inverse spinel copper(II) gallate(110) in P4_122, tetragonal by ML-r2SCAN+U => ionization potential (IP) 6.13 eV
Mg2Mn3O8 in I4122, (001) surface by ML-r2SCAN+U+rVV10 => ionization potential (IP) 6.44 eV
GeC6P2H18Cl4(100) in P2_1/c, monoclinic by ML-r2SCAN+rVV10 => ionization potential (IP) 6.35 eV
K2Mg3SiAs4(010) in C222, orthorhombic by ML-DFT-r2SCAN => ionization potential (IP) 2.41 eV